Properties predicted by machine learning for real and hypothetical materials

We ran ML-r2SCAN+rVV10 on K₂CuInCl₆ (Fm3̄m) and found that its hole effective mass mh* is 0.99 m_e.
When CaAu₂(SO₄)₄ (C2/m) is calculated with ML-HSE06 hybrid DFT, the estimated band-gap energy is 3.56 eV.
When tri-α-PbO2-type ZnTa₂O₆ is calculated with ML-r2SCAN meta-GGA, the κL (avg., isotopically pure, 300 K, r2SCAN-BTE) is 3.4 W/m-K.
We ran ML-r2SCAN+rVV10 on La₂ThO₄Se(102) surface (P4/mmm) and found that its VBM depth below vacuum is 4.06 eV.
We ran ML-r2SCAN meta-GGA on SbTaO₄(101̄) surface (P2₁/c) and found that its E_surf is 0.53 J/m2.
When Si₂SeBa (P2₁/m) (T/K = 300) is calculated with ML-r2SCAN meta-GGA, the kL (no isotope scattering) is 1.85 W/m-K.
We ran ML-r2SCAN meta-GGA on K₄Hf₄Al₂Pb₂O₁₅ (P2₁/m) and found that its shear modulus G is 52 GPa.
We ran ML-r2SCAN meta-GGA on the TiZn₃/AlGaN₂(0001̄) metal-semiconductor junction and found that its areal energy density of the interface is 0.18 J/m2.